Surrogate-model predictions for real and hypothetical materials:

HfMo₇N₁₂ [P3̄1m, #162] by ML-DFT (r2SCAN) → formation energy -0.61 eV/atom
Tm₂Fe₂Br [P6₃/mmc, #194] by ML-DFT (r2SCAN) → formation energy -0.53 eV/atom
Be₃TaC₂ [Pm, #6] by ML-DFT (r2SCAN) → formation energy -0.30 eV/atom
AgAuAs₆ [C2/m, #12] by ML-DFT (r2SCAN) → formation energy 0.06 eV/atom
Zn₈Se₇S [F4̄3m, #216] by ML-r²SCANh → formation energy -0.92 eV/atom
La₂ScNiO₆ [P1̄, #2] by ML-r²SCAN+U → formation energy -3.19 eV/atom
Cd₃Ga₂S₆ [Fdd2, #43] by ML-DFT (r2SCAN) → formation energy -0.81 eV/atom
Ca₃Zn₂Si₄ [C2/m, #12] by ML-DFT (r2SCAN) → formation energy -0.49 eV/atom